Machine-learning estimates, not calculations

Formula  Theory  Remark  W_sep [J/m2]
cubic TaN(100) with a TaNi2(110) overlayer  ML-predicted r2SCAN+rVV10  -  3.09
Ti3SiC2(0001) with a NdZn(111) overlayer  ML-predicted r2SCAN+rVV10  -  3.54
KYS2(0001) with a K2SnCl6(110) overlayer  ML-predicted r2SCAN+rVV10  -  0.25
ZnSnP2(100) with a SrBi2Ta2O9(100) overlayer  ML-predicted r2SCAN+rVV10  -  1.26
Hf3Si2(111) with an Ag3Sn(100) overlayer  ML-predicted r2SCAN+rVV10  -  2.67
GeS(001) with a BaS3(001) overlayer  ML-predicted r2SCAN+rVV10  -  0.25
InI(001) with a PtCoO2(01-12) overlayer  ML-predicted r2SCAN+rVV10  this method failed a lab check: work of separation  0.93
TaN(10-10) [P-62m] with a NbP(103) overlayer  ML-predicted r2SCAN+rVV10  -  3.08
LaNi2(111) with a Cu3Au(111) overlayer  ML-predicted r2SCAN+rVV10  -  2.77
P63/mmc Be(10-11) on P63/mcm Hf5Si3(0001)  ML-predicted r2SCAN+rVV10  -  3.17
R-3m TlSbTe2(0001) on F-43m CuI(111)A  ML-predicted r2SCAN+rVV10  -  0.26
SrHg(100) with a ScPt(111) overlayer  ML-predicted r2SCAN+rVV10  -  2.22
Co2FeAl(110) with a Ti3AlC(110) overlayer  ML-predicted r2SCAN+rVV10  -  4.55
PdCoO2(01-12) with a NdTe(100) overlayer  ML-predicted r2SCAN+rVV10  -  2.13
P4/mmm NbRu(110) on Pm-3m TbMg(100)  ML-predicted r2SCAN+rVV10  -  3.26
P63/mmc Be(10-11) on Pm-3m YPd3(110)  ML-predicted r2SCAN+rVV10  -  3.8